Sb(0001) on top of LiTaO3(10−10) was studied in ML-r²SCAN+rVV10 with HSE06 band edges, where its n-type Schottky barrier height equals 1.78 eV.
Within ML-r²SCAN+rVV10 with HSE06 band edges, Cu3Au(111) on top of BaSO4(001) is found to have an n-type Schottky barrier height of 4.31 eV.
Tl(0001) on ZrO2-ended BaZrO3(001) (cubic perovskite structure) was studied in ML-r²SCAN+rVV10 with HSE06 band edges, where its n-type Schottky barrier height equals 1.48 eV.
CuAu(101) on Sc2O3(110) (bixbyite structure) was studied in ML-r²SCAN+rVV10 with HSE06 band edges, where its n-type Schottky barrier height equals 2.69 eV.
Sb(0001) on BeO(10−10) (wurtzite structure) was studied in ML-r²SCAN+rVV10 with HSE06 band edges, where its n-type Schottky barrier height equals 5.54 eV.
Ce(001) on top of α-cristobalite-type SiO2(111) was studied in ML-r²SCAN+rVV10 with HSE06 band edges, where its n-type Schottky barrier height equals 3.20 eV.
Within ML-r²SCAN+rVV10 with HSE06 band edges, Ga(010) on top of BaWO4(001) is found to have an n-type Schottky barrier height of 1.91 eV.
Within ML-r²SCAN+rVV10 with HSE06 band edges, Bi(0001) on top of CaF2(111) is found to have an n-type Schottky barrier height of 3.98 eV.
Within ML-r²SCAN+rVV10 with HSE06 band edges, Pd(111) on top of MgTiO3(0001) is found to have an n-type Schottky barrier height of 2.81 eV.
Within ML-r²SCAN+rVV10 with HSE06 band edges, NiAl(110) on MgF2(101) (rutile structure) is found to have an n-type Schottky barrier height of 3.02 eV.
Ga(010) on top of PbWO4(001) was studied in ML-r²SCAN+rVV10 with HSE06 band edges, where its n-type Schottky barrier height equals 1.18 eV.
Within ML-r²SCAN+rVV10 with HSE06 band edges, Ag(111) on GaN(10−10) (wurtzite structure) is found to have an n-type Schottky barrier height of 1.45 eV.
Fe(110) on top of Ta2O5(111) was studied in ML-r²SCAN+rVV10 with HSE06 band edges, where its n-type Schottky barrier height equals 0.91 eV.
Within ML-r²SCAN+rVV10 with HSE06 band edges, Pd(001) on NaTaO3(010) (orthorhombic perovskite structure) is found to have an n-type Schottky barrier height of 0.94 eV.
Bi(0001) on top of MgAl2O4(001) was studied in ML-r²SCAN+rVV10 with HSE06 band edges, where its n-type Schottky barrier height equals 3.47 eV.
RuAl(110) on top of corundum-type Ga2O3(0001) was studied in ML-r²SCAN+rVV10 with HSE06 band edges, where its n-type Schottky barrier height equals 1.34 eV.